formula	space group	method	estimated onset above band gap [eV]
AuBiO3	P31m	ML-r2SCAN shifted to the HSE06 gap	0.463